K2SeBr4 (space group I4/mmm), calculated at 300 K / ML-r2SCAN+rVV10 / isotopically pure lattice thermal conductivity 0.6 W/(m K)
Tl3Sc5O12 (space group Pm), at 300 K / ML-r2SCAN meta-GGA / isotopically pure lattice thermal conductivity 3.0 W/(m K)
C5H4LiNO3S (space group P-1) / ML-r2SCAN+rVV10 / mean lattice thermal conductivity with one isotope of each element at 300 K by the Boltzmann equation in r2SCAN 1.7 W/(m K)
TlCs3F6 (space group I4/mmm), calculated at 300 K / ML-r2SCAN meta-GGA / isotopically pure lattice thermal conductivity 0.6 W/(m K)
ScInO3 (space group P6_3cm), calculated at 300 K / ML-r2SCAN meta-GGA / isotopically pure lattice thermal conductivity 8 W/(m K)
Sc2Ca3Si3O12 (space group Ia-3d), calculated at 300 K / ML-r2SCAN meta-GGA / isotopically pure lattice thermal conductivity 6 W/(m K)
Cs2TiO6H6 (space group R-3m), calculated at 300 K / ML-r2SCAN meta-GGA / isotopically pure lattice thermal conductivity 1.3 W/(m K)
Ag2GaAlTe4 (space group C2) / ML-r2SCAN+rVV10 / mean lattice thermal conductivity with one isotope of each element at 300 K by the Boltzmann equation in r2SCAN 1.3 W/(m K)
Cs2LiCr(CN)6 (space group P21/c), at 300 K / ML-r2SCAN meta-GGA / isotopically pure lattice thermal conductivity 0.7 W/(m K)
CaZnSe2O6 (space group C2/m), calculated at 300 K / ML-r2SCAN meta-GGA / isotopically pure lattice thermal conductivity 2.4 W/(m K)
Sn2PdTl2Cs2Te9 (space group P4/mbm) / ML-r2SCAN+rVV10 / mean lattice thermal conductivity with one isotope of each element at 300 K by the Boltzmann equation in r2SCAN 0.31 W/(m K)
ordered CuSe0.5S1.5 (space group Cc) / ML-r2SCAN meta-GGA / mean lattice thermal conductivity with one isotope of each element at 300 K by the Boltzmann equation in r2SCAN 2.1 W/(m K)
ScInCu2MoS7 (space group Cc) / ML-r2SCAN+rVV10 / mean lattice thermal conductivity with one isotope of each element at 300 K by the Boltzmann equation in r2SCAN 2.2 W/(m K)
ZnAu2O4 (space group I4_1/amd) / ML-r2SCAN meta-GGA / mean lattice thermal conductivity with one isotope of each element at 300 K by the Boltzmann equation in r2SCAN 15 W/(m K)
Sn3RaO4 (space group P-62c) / ML-r2SCAN meta-GGA / mean lattice thermal conductivity with one isotope of each element at 300 K by the Boltzmann equation in r2SCAN 4 W/(m K)
Pb3Cs4Si (space group P-43n), temperature: 300 / ML-r2SCAN+rVV10 / mean lattice thermal conductivity with one isotope of each element at 300 K by the Boltzmann equation in r2SCAN 0.25 W/(m K)
Sn2InCs3IBr9 (space group P312), calculated at 300 K / ML-r2SCAN+rVV10 / isotopically pure lattice thermal conductivity 0.27 W/(m K)
MnBAlTe4 (space group I-4), calculated at 300 K / ML-r2SCAN+rVV10 / isotopically pure lattice thermal conductivity 6 W/(m K)
GdLaO3 (space group Pnma), calculated at 300 K / ML-r2SCAN meta-GGA / isotopically pure lattice thermal conductivity 1.9 W/(m K)
Sn7Pt2Bi2Er9LaGe2SiO42 (space group C2/m), temperature: 300 / ML-r2SCAN meta-GGA / mean lattice thermal conductivity with one isotope of each element at 300 K by the Boltzmann equation in r2SCAN 2.2 W/(m K)
LiLaTeS (space group P2_1/c), calculated at 300 K / ML-r2SCAN meta-GGA / isotopically pure lattice thermal conductivity 2.1 W/(m K)
Cs2NaBiCl6 (space group Fm-3m), at 300 K / ML-r2SCAN meta-GGA / isotopically pure lattice thermal conductivity 0.6 W/(m K)
SnSr2 (space group P3_221), calculated at 300 K / ML-r2SCAN meta-GGA / isotopically pure lattice thermal conductivity 1.0 W/(m K)
Sr2GeS4 (space group Pnma), calculated at 300 K / ML-r2SCAN+rVV10 / isotopically pure lattice thermal conductivity 2.0 W/(m K)